The following values are all machine-learning estimates of the named functional's results, rather than calculations or measurements. Some random noise has been added.

Going by ML-estimated HSE06, the binding energy (separated minus paired, all defects neutral) for ZnS (F-43m) containing one B atom in an interstitial position and the Fe_i defect as nearest neighbours should be 2.97 eV.
ML-estimated HSE06 | the nearest-neighbour configuration of one Zn atom in an interstitial position and O at an interstitial site in InGaAs2 (P-4m2) | neutral-pair binding energy | about 0.7 eV
The ML-estimated HSE06 number for the neutral complex binding energy of Au at a site normally held by W adjacent to the Al adatom in monolayer WS2 is 3.4 eV.
This section concerns S occupying one P site with the Hf_i defect as its nearest neighbour in GaP, whose pairing energy (isolated neutral defects minus neutral pair, positive if bound) in ML-estimated HSE06 is -0.03 eV.
According to ML-estimated HSE06, the neutral-pair binding energy (positive when the pair is more stable than its separate neutral parts) for Br at a site normally held by Se with an extra Ru atom on the monolayer as its nearest neighbour in monolayer WSe2 equals 0.6 eV.
